These calculated values have been blurred a little, so none is exact.

[approximate r²SCAN (VASP, cutoff ev: 450, mesh ang: 32)] The segregation energy per defect for a Σ11(113) grain boundary in Co with B in hole 1 is -1.34 eV.
Note on a Σ17(530) tungsten grain boundary with fluorine in interstice 1, sulfur in interstice 3 and the host atom at the small-volume site removed: segregation energy per defect with approximate r2SCAN meta-GGA is about -3.86 eV.
Approximate r2SCAN meta-GGA | the Mo Σ5(310) GB with S inserted into cavity 3 | segregation energy per defect | about -2.88 eV
The segregation energy per defect that approximate r2SCAN meta-GGA assigns to a Σ5(310) grain boundary in Mo with C in hole 1 and C in hole 2, in a 2-fold cell is about -2.2 eV.
[approximate r2SCAN meta-GGA] The segregation energy per defect for the rhodium Σ11(113) boundary hosting sulfur in interstitial void no. 1 is about -0.9 eV.
For a Σ3(111) grain boundary in Mo with O in hole 1, the segregation energy per defect at the approximate r²SCAN (Ansatz, on a learned potential's structure, mesh ang: 32) level of theory is -2.9 eV.
The entry for a Σ11(332) grain boundary in Rh, second form, with C in hole 1 and S for its roomy atom and C for its tight atom records the approximate r²SCAN (Ansatz, on a learned potential's structure, mesh ang: 32) segregation energy per defect as -0.57 eV.
Next is a Σ27(115) iridium grain boundary with phosphorus occupying interstice 1, where approximate LDA (Quantum ESPRESSO, on a learned potential's structure) puts the segregation energy per defect at about -2.27 eV.
In approximate r²SCAN (VASP, mesh ang: 32), the segregation energy per defect associated with a Σ27(115) grain boundary in Co with H in hole 1 and H in hole 3 and Si for its tight atom is -0.34 eV.
For the segregation energy per defect for the Cu Σ5(100) twist boundary with V_Cu at the loose site and V_Cu at the tight site, the approximate r2SCAN meta-GGA value is about -0.25 eV.
Note that the approximate r2SCAN meta-GGA segregation energy per defect for the second structural variant of the Σ5(210) copper grain boundary with sulfur occupying interstice 2 is -0.7 eV.
For a Σ13(510) grain boundary in Mo with vacancies at both the loose site and the tight site, approximate r²SCAN (VASP, on a learned potential's structure, cutoff ev: 450, mesh ang: 32, semicore: True) gives the segregation energy per defect as about -3.4 eV.
